Output of a DFT surrogate (not calculations):

- hexagonal TiB2 (10-12) on an α-Ga (001) substrate: ML-r2SCAN+rVV10 shortest distance across 2.2 Å
- Sn2BAs (I-42d): ML-DFT (r2SCAN) Debye temperature of the mean phonon frequency 462 K
- LaYScAlO6 (P21): ML-r2SCAN with spin–orbit coupling conduction spin splitting 0 meV
- Zn4MnSe5 (Cm): ML-r2SCAN and PBEsol+U largest shear thickness coupling k2 0 %
- GeC (F-43m): ML-hybrid DFT (HSE06) predicted band gap with spin-orbit coupling 2.5 eV
- YMgCo2As2 (P-3m1): ML-DFT (r2SCAN) Debye temperature 405 K
- Al4As3P (P-43m): ML-r2SCAN+rVV10 and r2SCAN highest polar longitudinal frequency 440 cm-1
- Sc7Si3Pd3Rh3 (P-4m2): ML-DFT (r2SCAN) absorption of a small sphere in water (700 to 1350 nm) 5.7 μm²/μm³
- ScMgZrRu (P4mm): ML-DFT (r2SCAN) magnetisation 0.05 T
- Y2ThTi3Zn3 (P6/mmm): ML-DFT (r2SCAN) interband ε2 (2 eV) 22
- Mn8Ta (Fmmm): ML-DFT (r2SCAN) elastic constant (C33) 159 GPa
- RbCdBr3 (P63/mmc): ML-DFT (r2SCAN) electron density of states mass 0.4 m_e